A fitted model's guesses for known or invented materials (not simulated directly).

Q: What does ML-r2SCAN give for ScAu₂NiCu₂Ga₃ (No. 38)?
A: The interband ε2 (1 eV) is 40.